Surrogate-model predictions

| Formula | Theory | Remark | W_sep [J m-2] |
|---|---|---|---|
| P6/mmm ThNi2 (0001) on top of Fd-3m ScNi2 (111) | estimated r2SCAN+rVV10 | - | 3.9 |
| P63/mmc AuSn (10-10) on top of Pnnm FeP2 (101) | estimated r2SCAN+rVV10 | this method failed a lab check: work of separation | 1.6 |
| Pm-3m ZrRh3 (111) on top of P6/mmm YCu5 (10-10) | estimated r2SCAN+rVV10 | - | 3.7 |
| P-3m1 BaMg2Sb2 (0001) on top of R-3m YOF (0001) | estimated r2SCAN+rVV10 | - | 0.4 |
| I4/mcm W2B (001) on top of P4/nmm CaHI (001) | estimated r2SCAN+rVV10 | this method failed a lab check: work of separation | 0.6 |
| Ta3N5 (011) with a RuAl (110) overlayer | estimated r2SCAN+rVV10 | this method failed its lab check | 2 |
| Fm-3m MgO (100) on top of I4/mmm Rb2HgO2 (001) | estimated r2SCAN+rVV10 | - | 0.4 |
| Pnnm RuP2 (010) on top of R-3c NaNO3 (0001) | estimated r2SCAN+rVV10 | - | 1.3 |
| Cmmm Ta5B6 (010) on top of Im-3m Ta (110) | estimated r2SCAN+rVV10 | - | 6.3 |
| P63/mmc Ti (0001) on top of P-6m2 WN (0001) | estimated r2SCAN+rVV10 | - | 7.6 |
| Fd-3m NdPt2(110) on Cmc21 Bi2SiO5(100) | estimated r2SCAN+rVV10 | this method failed a lab check: work of separation | 2.5 |
| Fm-3m ThSe (100) on top of Fm-3m Ag (111) | estimated r2SCAN+rVV10 | - | 1.4 |